# A fitted model's guesses

compound & functional & remark & adhesion work (no more than twice the surface energy of the metal) [J m-2] \\
\hline
Na(110) on Mo2N(101) (anti-anatase structure) & ML-r²SCAN+rVV10 & this method failed a lab check & 0.52 \\